# Approximate values from a learned model

## In<sub>6</sub>Pd<sub>7</sub>Rb<sub>2</sub>Sr<sub>2</sub> [I-43m, cubic]
ML-r2SCAN results
reflectance dip wavelength: 469 nm

## GaGe<sub>10</sub>Sc<sub>3</sub>V<sub>2</sub> [P-31m, trigonal]
ML-r2SCAN results
reflectance dip wavelength: 515 nm